Approximate values: calculated results with some random noise added.

Density functional theory with approximate DFT-HSE06 puts the binding energy of the complex for C(Al)^2+ + La(Al)^1+ -> (C(Al)-La(Al))^3+ (isolated defects minus complex) for the C(Al)–La(Al) pair in sapphire (Al2O3) (remark: C_Al–La_Al(+3) may not be converged; the host may rearrange around C_Al–La_Al(+3)) at 0.74 eV.
Density functional theory with approximate DFT-r2SCAN puts the segregation energy from bulk Si for interstitial F at the Si/Si0.75Ge0.25(001) interface (0.83×10¹⁴ per cm²) (remark: the alloy is an ordered stand-in) at 0.03 eV.
The binding energy of the complex for Fermi level at the valence band maximum (isolated defects minus complex) that approximate DFT-HSE06 assigns to the Y(Hf)–H(i) pair in HfSiO4 (I41/amd, No. 141) is about 0.17 eV.
With the approximate DFT-r2SCAN functional, the minimum segregation energy for Os dissolved in Rh at 550 K works out to about -0.29 eV.
The approximate DFT-HSE06 result for the binding energy of the complex for neutral pair from neutral constituents (isolated defects minus complex) of the Ba(Hf)–Lu(Hf) pair in m-HfO2 (remark: the host may rearrange around Ba_Hf–Lu_Hf(0); the host may rearrange around Ba_Hf(0)) is 0.90 eV.
The approximate DFT-r2SCAN number for the minimum segregation energy of Ga dissolved in Pt at 800 K is about -0.54 eV.
We consider the PbSn0.25Zr0.75O3–Bi0.5La0.5ScO3 heterointerface on BaSnO3(001) (remark: this method failed a lab check: barrier for electrons), for which the approximate dielectric-dependent hybrid + spin-orbit coupling conduction band lineup (La0.5Bi0.5ScO3 measured from PbZr0.75Sn0.25O3) is 0.28 eV.
Applied to a ZrSeS/HfS3 van der Waals heterostructure (remark: this method failed a lab check: barrier for holes), approximate r2SCAN+rVV10 with HSE06 band edges gives the valence band lineup (HfS3 measured from ZrSeS) as about -0.03 eV.
The approximate r2SCAN+rVV10 with HSE06 band edges prediction for the valence band lineup (ZnO measured from Lu2WO6) of P63mc ZnO(11-20) on P2/c Lu2WO6(100) is 1.39 eV.
For the n-type Schottky barrier height of a tetragonal NbAs (001)/tetragonal AgTcO4 (001) Schottky contact (remark: this method failed a lab check: a barrier's change between two metals on one substrate), approximate r2SCAN+rVV10 with HSE06 band edges yields -0.1 eV.
